formula & symmetry & theory & plasma frequency [eV] \\
\hline
Sr6Ti3Zn9CoCu6Ni4 & P1, triclinic & ML-r2SCAN & 2.24 \\